Predictions of a model fitted to DFT (not first-principles results):

ML-r2SCAN gives the barium radium nitride BaRaN<sub>3</sub> [C2/m] (remark: without LO-TO splitting) a maximum zone-center phonon frequency (no LO-TO splitting) of 1671 1/cm.
ML-r²SCAN+U predicts that HfGaNiBiSe<sub>6</sub> [R3m] (remark: without LO-TO splitting) has a maximum zone-center phonon frequency (no LO-TO splitting) of 264 1/cm.
ML-r2SCAN gives Li<sub>4</sub>Mg(NH<sub>2</sub>)<sub>6</sub> [C222<sub>1</sub>] (remark: without LO-TO splitting) a maximum zone-center phonon frequency (no LO-TO splitting) of 3593 1/cm.
ML-r²SCANh gives the aluminum telluride Al<sub>2</sub>Te<sub>3</sub> [Cc] (remark: without LO-TO splitting) a maximum zone-center phonon frequency (no LO-TO splitting) of 365 1/cm.
ML-r²SCAN+rVV10 predicts that Rb<sub>3</sub>BiTeI<sub>6</sub>Br [Pnma] (remark: without LO-TO splitting) has a maximum zone-center phonon frequency (no LO-TO splitting) of 180 1/cm.
ML-r2SCAN predicts that the zinc beryllium nitride ZnBe<sub>2</sub>N<sub>2</sub> [R-3m] (remark: without LO-TO splitting) has a maximum zone-center phonon frequency (no LO-TO splitting) of 913 1/cm.
ML-r²SCAN+rVV10 predicts that FeSi2P4 [Cm] (remark: without LO-TO splitting) has a maximum zone-center phonon frequency (no LO-TO splitting) of 539 1/cm.
ML-r2SCAN predicts that the calcium yttrium silver oxide CaY<sub>2</sub>Ag<sub>2</sub>O<sub>5</sub> [Immm] (remark: without LO-TO splitting) has a maximum zone-center phonon frequency (no LO-TO splitting) of 588 1/cm.
ML-r²SCAN+rVV10 predicts that intermetallic SrCaPdBi [F-43m] (remark: without LO-TO splitting) has a maximum zone-center phonon frequency (no LO-TO splitting) of 145 1/cm.
ML-r2SCAN predicts that intermetallic ScZnGa [Pnma] (remark: without LO-TO splitting) has a maximum zone-center phonon frequency (no LO-TO splitting) of 263 1/cm.
ML-r²SCAN+rVV10 predicts that TlBi<sub>11</sub>Te<sub>2</sub>S<sub>3</sub>O<sub>9</sub> [P2<sub>1</sub>/c] (remark: without LO-TO splitting) has a maximum zone-center phonon frequency (no LO-TO splitting) of 534 1/cm.
ML-r²SCAN+U predicts that the copper indium tin oxide CuIn<sub>2</sub>SnO<sub>6</sub> [R3] (remark: without LO-TO splitting) has a maximum zone-center phonon frequency (no LO-TO splitting) of 631 1/cm.
ML-r2SCAN predicts that La<sub>2</sub>Zr<sub>2</sub>O<sub>5</sub>Se<sub>2</sub> [P321] (remark: without LO-TO splitting) has a maximum zone-center phonon frequency (no LO-TO splitting) of 738 1/cm.
ML-r²SCAN+rVV10 gives SrScAl<sub>2</sub>BS<sub>7</sub> [P2] (remark: without LO-TO splitting) a maximum zone-center phonon frequency (no LO-TO splitting) of 700 1/cm.
ML-r2SCAN predicts that the strontium tungsten nitride Sr<sub>2</sub>WN<sub>3</sub> [P-1] (remark: without LO-TO splitting) has a maximum zone-center phonon frequency (no LO-TO splitting) of 910 1/cm.
ML-r²SCAN+U gives Lu<sub>2</sub>Co(CrSe<sub>4</sub>)<sub>2</sub>(TeSe<sub>3</sub>)<sub>2</sub> [P-1] (remark: without LO-TO splitting) a maximum zone-center phonon frequency (no LO-TO splitting) of 277 1/cm.
ML-r²SCAN+U gives magnesium iron tin oxide (Mg2FeSnO6) [R3] (remark: without LO-TO splitting) a maximum zone-center phonon frequency (no LO-TO splitting) of 660 1/cm.
ML-r2SCAN gives the strontium tin oxide SrSn<sub>2</sub>O<sub>5</sub> [Pbam] (remark: without LO-TO splitting) a maximum zone-center phonon frequency (no LO-TO splitting) of 718 1/cm.
ML-r2SCAN predicts that Ba3RuH6O [P4/mbm] (remark: without LO-TO splitting) has a maximum zone-center phonon frequency (no LO-TO splitting) of 1797 1/cm.
ML-r²SCAN+rVV10 predicts that the magnesium indium selenide MgIn<sub>2</sub>Se<sub>4</sub> [I-42m] (remark: without LO-TO splitting) has a maximum zone-center phonon frequency (no LO-TO splitting) of 298 1/cm.
ML-r²SCANh predicts that Cu2MnSiTe2S2 [C2] (remark: without LO-TO splitting) has a maximum zone-center phonon frequency (no LO-TO splitting) of 466 1/cm.
ML-r2SCAN predicts that Na<sub>5</sub>Ho<sub>4</sub>Si<sub>4</sub>O<sub>16</sub>F [I-4] (remark: without LO-TO splitting) has a maximum zone-center phonon frequency (no LO-TO splitting) of 996 1/cm.
ML-PBE0 predicts that the lanthanum yttrium zirconium oxide La<sub>3</sub>YZr<sub>4</sub>O<sub>14</sub> [C2/m] (remark: without LO-TO splitting) has a maximum zone-center phonon frequency (no LO-TO splitting) of 748 1/cm.
ML-r²SCAN+U gives Sr<sub>3</sub>SnSi<sub>2</sub>O<sub>9</sub> [P-3m1] (remark: without LO-TO splitting) a maximum zone-center phonon frequency (no LO-TO splitting) of 863 1/cm.
ML-r2SCAN predicts that Gd<sub>3</sub>PS<sub>3</sub> [Pnma] (remark: without LO-TO splitting) has a maximum zone-center phonon frequency (no LO-TO splitting) of 357 1/cm.
ML-r2SCAN gives HgZn4Se5 [R3m] (remark: without LO-TO splitting) a maximum zone-center phonon frequency (no LO-TO splitting) of 240 1/cm.
ML-r2SCAN gives Ru5GaAl4 [P4/mmm] (remark: without LO-TO splitting) a maximum zone-center phonon frequency (no LO-TO splitting) of 366 1/cm.
ML-r²SCAN+rVV10 predicts that Pt2InSe6 [C2/m] (remark: without LO-TO splitting) has a maximum zone-center phonon frequency (no LO-TO splitting) of 234 1/cm.
ML-HSEsol gives PtSb4 [Cmc21] (remark: without LO-TO splitting) a maximum zone-center phonon frequency (no LO-TO splitting) of 186 1/cm.
ML-r²SCAN+rVV10 predicts that BaAs<sub>2</sub>Cl<sub>12</sub> [C2] (remark: without LO-TO splitting) has a maximum zone-center phonon frequency (no LO-TO splitting) of 386 1/cm.
ML-r2SCAN predicts that Ca3Ni7Co2 [R-3m] (remark: without LO-TO splitting) has a maximum zone-center phonon frequency (no LO-TO splitting) of 315 1/cm.
ML-r2SCAN gives ScGa8V7O24 [P-3m1] (remark: without LO-TO splitting) a maximum zone-center phonon frequency (no LO-TO splitting) of 749 1/cm.